Surrogate-model predictions

Q: What does ML-estimated r2SCAN+rVV10 give for P4/mmm TaRu (101) deposited on Fm3̄m Rh (111)?
A: The interfacial work of separation is 5.9 J/m2.